Bi$_{4}$Te$_{3}$(10$\bar{1}$4) on top of cubic GeTe(111), lattice match 2 was studied in ML-r2SCAN+rVV10 (remark: this method failed a lab check), where its separation work equals 0.57 J/m2. RuIn$_{3}$(101) on top of AlInAs$_{2}$(112) [zincblende (110)] was studied in ML-r2SCAN+rVV10 (remark: this method failed a lab check), where its separation work equals 1.38 J/m2. Within ML-r2SCAN+rVV10, P-3m1 Er2O2Se(0001) on C2/c LuNbO4(010) (remark: this method failed a lab check) is found to have a separation work of 1.50 J/m2. SrNb$_{4}$O$_{6}$(001) on top of Hf$_{2}$S(0001) was studied in ML-r2SCAN+rVV10 (remark: this method failed a lab check), where its separation work equals 2.70 J/m2. V$_{2}$AlC(0001) on top of CdF$_{2}$(110) was studied in ML-r2SCAN+rVV10 (remark: this method failed a lab check), where its separation work equals 2.67 J/m2. Al(110) on top of NiSb(0001) was studied in ML-r2SCAN+rVV10 (remark: this method failed a lab check), where its separation work equals 3.43 J/m2. ThTe(100) on top of CuGaO$_{2}$(01$\bar{1}$2) was studied in ML-r2SCAN+rVV10 (remark: this method failed a lab check), where its separation work equals 3.14 J/m2. Within ML-r2SCAN+rVV10, Fm-3m MgS(100) on Fm-3m K2Pt(111) (remark: this method failed a lab check) is found to have a separation work of 0.26 J/m2.